Surrogate-model predictions (not calculations)

With ML-DFT-r2SCAN, we obtain for monoclinic C<sub>17</sub>H<sub>16</sub>N<sub>4</sub> [Pc, no. 7] (evaluated at temperature T = 300 K) an isotope-pure lattice thermal conductivity (LTC) of 1.41 W m⁻¹ K⁻¹.
Calculations on the junction between In<sub>0.125</sub>Ga<sub>0.875</sub>As<sub>0.1875</sub>Sb<sub>0.8125</sub> and In<sub>x</sub>Al<sub>1−x</sub>As (x = 0.8125) grown on InP<sub>0.8125</sub>Sb<sub>0.1875</sub>(001) with ML-HSE06 + SOC (remark: this method failed a lab check) yield a ΔE<sub>v</sub> (In<sub>0.125</sub>Ga<sub>0.875</sub>As<sub>0.1875</sub>Sb<sub>0.8125</sub> relative to In<sub>0.8125</sub>Al<sub>0.1875</sub>As) of 0.70 eV.